crystal  symmetry  functional  average electron effective mass [mₑ]
O20H36Sn2  P-1  ML-r2SCAN+rVV10  0.58
CaZnSi₇P₄  Pmm2, orthorhombic  ML-r²SCAN  0.33
Bi2MnCrF6  I4/mmm  ML-r2SCAN+U  0.51
Sr₂RhO₅  C222, orthorhombic  ML-r²SCAN  5.8
SrMgMnS₃  Cmcm, orthorhombic  ML-r²SCAN  0.87
Ag₂HgIF₃  Cm, monoclinic  ML-r2SCAN+rVV10  0.36
C₈H₁₂BrB₃O₃S  P2₁, monoclinic  ML-r2SCAN+rVV10  5.9
H27C27Br2N3O2  P212121  ML-r2SCAN+rVV10  9.5
6H-Ba₃Cr₂WO₉  P6₃/mmc, hexagonal  ML-r2SCAN+U  2.52
K₂HfCl₆  Fm3̄m, cubic  ML-r2SCAN+rVV10  1.93
Mg₃Te₂I₂  Pmn2₁, orthorhombic  ML-r2SCAN+rVV10  0.31
CaBi₂B₄O₁₀  P1̄, triclinic  ML-r²SCAN  1.86
C16H20I2N4O4  C2  ML-r2SCAN+rVV10  6.5
Rb₂CaP₂O₇  C2/c, monoclinic  ML-r²SCAN  0.51
C11H18F3YO3  Cmmm  ML-r2SCAN+rVV10  4.9
NiMnO₃  R3c, rhombohedral  ML-HSE06  1.31
K8Ba7SrI24  P21/m  ML-r2SCAN+rVV10  0.88
Li₅AlHF₇  P2₁3, cubic  ML-r²SCAN  2.20
C₇H₃Br₂N  C2/m, monoclinic  ML-r2SCAN+rVV10  4.1
C₈H₈O₃  P1̄, triclinic  ML-r2SCAN+rVV10  5.3
Ac6La4Tc5O25  R3c  ML-r²SCAN  7.8
ErInO₃  R3c, rhombohedral  ML-r²SCAN  0.37
BeSnAsP  P1  ML-r²SCAN  0.39
Te₄S₃O₉  P4₁2₁2, tetragonal  ML-r²SCAN  2.9
CeZr₂O₅  P1̄, triclinic  ML-r2SCAN+U  2.68
Ag₂SnGeS₄  Ama2, orthorhombic  ML-r²SCAN  0.71
K₁₈Al₁₂Cu₆Po₂Se  R3̄, rhombohedral  ML-r²SCAN  0.54
Zr₂TiPbO₈  P2, monoclinic  ML-r²SCAN  1.63
BaFe₂Sn₃Hg₃S₆  P4̄2₁m, tetragonal  ML-r2SCAN+rVV10  0.58
PbCa₃(CO₃)₄  R32, rhombohedral  ML-r²SCAN  2.55
NaSmZnSe₃  Cmcm, orthorhombic  ML-r2SCAN+rVV10  0.58
C₆H₈MnN₈O₄  P2₁2₁2₁, orthorhombic  ML-r2SCAN+rVV10  13.7